Provenance: each value below was estimated by a machine-learned model emulating the named method, and none was calculated or measured. Some random noise has been added.

Density functional theory with ML-estimated HSE06 puts the defect binding energy (pair and separate parts all uncharged, positive means bound) for interstitial Hf and Te on the Ge sublattice in adjacent positions in the Ge (Fd-3m) lattice at 0.46 eV.
Note on a complex of the Na_i defect and Br on a host lattice site at nearest-neighbour separation in silicon: binding energy (energy released when two neutral defects form a neutral pair) with ML-estimated HSE06 is 1.6 eV.
ML-estimated HSE06 binding energy (neutral pair relative to its separate neutral parts, positive if bound) for the nearest-neighbour pair of an extra Sc atom between lattice sites and vanadium at an interstitial site in SiGe (F-43m): 1.1 eV.
When substitutional Ga on the Si site in the first coordination shell of Re substituting for Ge in SiGe (F-43m) is treated with ML-estimated HSE06, the neutral-pair binding energy is 0.47 eV.
For interstitial Pt and a single F interstitial in adjacent positions in the SiGe (F-43m) lattice (remark: all defects neutral), ML-estimated HSE06 gives the pairwise binding energy as 1.1 eV.
For the pair stabilization energy (energy saved by combining two neutral defects into a neutral complex) of a complex of the Pd-on-Si substitution and a single C interstitial at nearest-neighbour separation in SiGe (F-43m), ML-estimated HSE06 yields 1.5 eV.
Method: ML-estimated HSE06; property: association energy (energy released on pairing, with all species neutral); structure: a defect pair in Si (Fd-3m) with Zr on the Si sublattice next to Ti occupying one Si site; value: 2.3 eV.
Here the pair binding energy (neutral charge states, negative if unbound) for a pair of adjacent defects in SiGe comprising the W_i defect and Ca at a site normally held by Si is given by ML-estimated HSE06 as 2.2 eV.
With the ML-estimated HSE06 functional, the defect-defect binding energy for substitutional Fe on the Si site as a nearest neighbour of one Hf atom in an interstitial position in Si (Fd-3m) (remark: all defects neutral) works out to about 2.65 eV.
In the ML-estimated HSE06 description of Al at a site normally held by Si in the first coordination shell of Be occupying one Ge site in SiGe (F-43m), the association energy (energy released on pairing, with all species neutral) is 0.4 eV.
For reference, the ML-estimated HSE06 neutral complex binding energy for Au substituting for Si and one Zr atom in place of a host Si atom in adjacent positions in the SiGe lattice is about 1.1 eV.
The binding energy (neutral pair relative to its separate neutral parts, positive if bound) that ML-estimated HSE06 assigns to a defect pair in silicon with Ga occupying one Si site next to Ni occupying one Si site is 0.2 eV.
In the ML-estimated HSE06 description of Ru on the Ge sublattice paired with Al occupying one Ge site at nearest-neighbour distance in Ge (Fd-3m) (remark: all defects neutral), the binding energy is about 0.0 eV.
For the neutral binding energy (referenced to the two isolated neutral defects, positive if pairing is favoured) of an extra Nb atom between lattice sites next to an extra Fe atom between lattice sites in SiGe, ordered as zinc blende (the real alloy is random), ML-estimated HSE06 yields about 0.7 eV.
